Surrogate-model predictions

crystal	functional	work of separation W_sep [J/m2]
I4/mmm TaNi2(001) on I4/mcm W2B(001)	ML-r2SCAN+rVV10	5.31